# Approximate values from a learned model for possibly hypothetical materials (not simulated directly)

When Ir on AlSb(110) is calculated with ML-r²SCAN, the interfacial energy σ is 0.03 J/m².
When amorphous Ag10Ge14S76 is calculated with ML-r2SCAN+rVV10 (remark: a learned potential made the glass), the ΔE_f is -0.04 eV atom⁻¹.